Estimated by a model fitted to DFT

surrogate HSE06 gives manganese substituting for hafnium neighboring tin substituting for hafnium in monoclinic hafnium(IV) oxide a binding energy (Mn(Hf) (q = 0) + Sn(Hf) (q = 0) → (Mn(Hf)-Sn(Hf)) (q = 0), > 0 is attractive) of 0.05 eV.
surrogate HSE06 gives lanthanum substituting for hafnium neighboring magnesium substituting for zirconium in ordered Hf0.5Zr0.5O2 (Pc) (chemically ordered alloy) a binding energy (La(Hf) (q = -1) + Mg(Zr) (q = 0) → (La(Hf)-Mg(Zr)) (q = -1), > 0 is attractive) of 0.94 eV.
estimated HSE06 gives zinc substituting for silicon neighboring a native oxygen interstitial in quartz (silicon(IV) oxide) (P3221) a binding energy (Zn(Si) (q = -2) + O(i) (q = -2) → (Zn(Si)-O(i)) (q = -4), > 0 is attractive) of -2.33 eV.
ML-HSE06 gives substitutional silver neighboring substitutional sulfur in diamond cubic elemental silicon a binding energy (Ag(Si) (q = -1) + S(Si) (q = 0) → (Ag(Si)-S(Si)) (q = -1), > 0 is attractive) of 2.27 eV.
ML-estimated HSE06 gives hafnium substituting for gallium neighboring scandium substituting for gallium in wurtzite gallium mononitride (P63mc) a binding energy (Hf(Ga) (q = +1) + Sc(Ga) (q = 0) → (Hf(Ga)-Sc(Ga)) (q = +1), > 0 is attractive) of 0.1 eV.
ML-predicted HSE06 gives arsenic substituting for oxygen neighboring scandium substituting for aluminum in theta-aluminum(III) oxide (C2/m) a binding energy (As(O) (q = +3) + Sc(Al) (q = +1) → (As(O)-Sc(Al)) (q = +4), > 0 is attractive) of 0.59 eV.
ML-HSE06 gives fluorine substituting for oxygen neighboring germanium substituting for lanthanum in rhombohedral perovskite lanthanum aluminium oxide a binding energy (F(O) (q = +1) + Ge(La) (q = -1) → (F(O)-Ge(La)) (q = 0), > 0 is attractive) of 0.39 eV.
estimated HSE06 gives indium substituting for silicon neighboring phosphorus substituting for carbon in 4H-carborundum (P63mc) a binding energy (In(Si) (q = -1) + P(C) (q = +1) → (In(Si)-P(C)) (q = 0), > 0 is attractive) of 0.38 eV.
ML-predicted HSE06 predicts that lithium substituting for boron neighboring a carbon interstitial in hexagonal boron nitride has a binding energy (Li(B) (q = -1) + C(i) (q = +1) → (Li(B)-C(i)) (q = 0), > 0 is attractive) of 4.07 eV.
surrogate HSE06 predicts that C on O's site next to C on O's site in wurtzite ZnO (P63mc) has a binding energy (C(O) (q = +1) + C(O) (q = +2) → (C(O)-C(O)) (q = +3), > 0 is attractive) of 3.54 eV.
surrogate HSE06 predicts that a hydrogen interstitial neighboring a hydrogen interstitial in zinc-blende gallium monoarsenide has a binding energy (n-type limit, EF = Ec, > 0 is attractive) of 1.01 eV.
surrogate HSE06 predicts that germanium substituting for magnesium neighboring a vacancy on the oxygen sublattice in magnesium monoxide (MgO) (Fm-3m) has a binding energy (neutral pair from neutral constituents, > 0 is attractive) of 1.19 eV.
surrogate HSE06 predicts that As on N's site next to Si on Al's site in wurtzite AlN (P63mc) has a binding energy (neutral pair from neutral constituents, > 0 is attractive) of 0.48 eV.
ML-estimated HSE06 predicts that carbon substituting for fluorine neighboring silicon substituting for calcium in α-calcium difluoride has a binding energy (C(F) (q = 0) + Si(Ca) (q = +2) → (C(F)-Si(Ca)) (q = +2), > 0 is attractive) of 2.75 eV.
ML-estimated HSE06 predicts that calcium substituting for indium neighboring chlorine substituting for phosphorus in zinc-blende indium monophosphide has a binding energy (p-type limit, EF = Ev, > 0 is attractive) of 1.13 eV.
estimated HSE06 predicts that substitutional antimony neighboring a native carbon interstitial in diamond (carbon) has a binding energy (neutral pair from neutral constituents, > 0 is attractive) of 4.89 eV.
ML-predicted HSE06 predicts that titanium substituting for zinc neighboring a cobalt interstitial in indium gallium zinc oxide (InGaZnO4) (P2/m) (chemically ordered alloy) has a binding energy (Ti(Zn) (q = +2) + Co(i) (q = +3) → (Ti(Zn)-Co(i)) (q = +5), > 0 is attractive) of -1.67 eV.
ML-predicted HSE06 gives calcium substituting for aluminum neighboring cadmium substituting for aluminum in zinc-blende aluminium arsenide a binding energy (neutral pair from neutral constituents, > 0 is attractive) of 0.41 eV.
ML-HSE06 gives lutetium substituting for zinc neighboring a vacancy on the sulfur sublattice in zinc-blende ZnS a binding energy (neutral pair from neutral constituents, > 0 is attractive) of 1.66 eV.
ML-estimated HSE06 predicts that As on O's site next to Ge on Ga's site in beta-Ga2O3 (C2/m) has a binding energy (As(O) (q = -1) + Ge(Ga) (q = +1) → (As(O)-Ge(Ga)) (q = 0), > 0 is attractive) of 0.77 eV.
ML-predicted HSE06 gives fluorine substituting for oxygen neighboring a copper interstitial in monoclinic zirconium(IV) oxide a binding energy (neutral pair from neutral constituents, > 0 is attractive) of 1.1 eV.
ML-HSE06 gives fluorine substituting for sulfur neighboring nitrogen substituting for sulfur in tungstenite (tungsten(IV) sulfide) (P63/mmc) a binding energy (F(S) (q = 0) + N(S) (q = -1) → (F(S)-N(S)) (q = -1), > 0 is attractive) of 0.34 eV.
ML-predicted HSE06 predicts that strontium substituting for gallium neighboring zinc substituting for gallium in 3C-gallium monophosphide has a binding energy (Sr(Ga) (q = -1) + Zn(Ga) (q = -1) → (Sr(Ga)-Zn(Ga)) (q = -2), > 0 is attractive) of -0.28 eV.
surrogate HSE06 predicts that iodine substituting for tellurium neighboring an iron interstitial in sphalerite-type cadmium(II) telluride has a binding energy (n-type limit, EF = Ec, > 0 is attractive) of 0.15 eV.
ML-estimated HSE06 predicts that Y on Ge's site next to interstitial Ge in diamond-cubic Ge (Fd-3m) has a binding energy (p-type limit, EF = Ev, > 0 is attractive) of 1.2 eV.
surrogate HSE06 gives hafnium substituting for silicon neighboring a vacancy on the silicon sublattice in beta-trisilicon tetranitride (P63/m) a binding energy (Hf(Si) (q = 0) + V(Si) (q = -3) → (Hf(Si)-V(Si)) (q = -3), > 0 is attractive) of 1.29 eV.
ML-predicted HSE06 predicts that B on Ge's site next to C on O's site in alpha-quartz GeO2 (P3121) has a binding energy (B(Ge) (q = -1) + C(O) (q = +2) → (B(Ge)-C(O)) (q = +1), > 0 is attractive) of 3.51 eV.
estimated HSE06 predicts that beryllium substituting for lanthanum neighboring fluorine substituting for oxygen in A-type lanthanum sesquioxide has a binding energy (Be(La) (q = +1) + F(O) (q = +1) → (Be(La)-F(O)) (q = +2), > 0 is attractive) of 0.37 eV.